InEu3Na3N4 has an ML-estimated transverse sound speed of 2.34 km/s.